All values below are estimates from a machine-learned model of what the named method would give, not calculations or measurements. Some random noise has been added.

ML-r2SCAN puts the dopant segregation energy (positive if the dopant prefers the semiconductor interior to every interface site) for the Ni interstitial at the plane of contact between Ni2Si and Ge(110) (remark: an idealized interface) at -1.1 eV.
Going by ML-r2SCAN, the segregation energy (negative when the best interface site is more stable than a site inside the semiconductor) for Ga substituting for Si at the Si(110) face beneath a layer of ScNi2Ga (remark: an idealized interface) should be -1.24 eV.
If ML-r2SCAN is used for substitutional In at the interface of WGe2 on Si(001) (remark: an idealized interface), the resulting segregation energy (best interface site versus semiconductor bulk, negative values favour pile-up) is -1.4 eV.
The ML-r2SCAN result for the segregation energy (dopant energy at the best interface site minus that inside the semiconductor) of Mg on a host lattice site at the Si(110) face beneath a layer of Sc3In (remark: an idealized interface) is -2.2 eV.
As for a substitutional Ge atom at the Si(001) face beneath a layer of NiGe (MnP type) (remark: an idealized interface), the interface segregation energy (lowest-energy interface site minus semiconductor bulk site) with ML-r2SCAN comes out at about -0.12 eV.
With ML-r2SCAN, the interfacial dopant segregation energy for one Te atom in place of a host Ge atom at the junction of NiSi (MnP type) and Ge(110) (remark: an idealized interface) is about -2.4 eV.
As for substitutional Ca on the W site and substitutional Be on the W site in adjacent positions in the monolayer WSe2 lattice, the neutral-state binding energy with ML-HSE06 comes out at 1.3 eV.
For one Sn atom in place of a host Ge atom at the boundary between Ge(110) and a film of ZrGe (remark: an idealized interface), ML-r2SCAN gives the segregation energy (negative when the best interface site is more stable than a site inside the semiconductor) as about -0.3 eV.
In the ML-HSE06 description of a complex of the Mn_i defect and Sc substituting for Ge at nearest-neighbour separation in SiGe (F-43m), the binding energy (cost of moving the two defects far apart, all species neutral) is about 2.0 eV.
The relaxed work of separation (impurity left on the energetically preferred surface) that ML-r2SCAN assigns to Co(0001)/delafossite-type PdCoO2(01-12) with C at a dose of 4.4e14 cm^-2 between film and substrate (remark: not checked against measurements) is 2.0 J/m2.
For a system consisting of one Cl atom in place of a host O atom in the first coordination shell of a single Zr atom replacing Si in Si2N2O (Cmc21), the ML-HSE06 defect binding energy (pair and separate parts all uncharged, positive means bound) is 1.01 eV.
